Q: What does ML-r2SCAN with HSE06 band edges give for a Te self-interstitial (Teᵢ) in Al₂BSb₃Te₃Zn₃ (space group Pmm2) (remark: further charges may be stable)?
A: The (1+/0) donor level above the valence band is 0.20 eV.

Q: What does ML-HSE give for F on O's site in Sr4Hf3SnO12 (space group P-1) (remark: further charges may be stable)?
A: The (1+/0) donor level above the valence band is 5.02 eV.

Q: What does ML-HSE give for Al at the Zn position (Al_Zn) in AsPSnZn (space group I2₁2₁2₁) (remark: further charges may be stable)?
A: The (1+/0) donor level above the valence band is 1.14 eV.

Task: estimate the ML-HSE result for Cl at the O position (Cl_O) in RbOH·H₂O (space group Cmc2₁) (remark: further charges may be stable).
Answer: (1+/0) donor level above the valence band 4.66 eV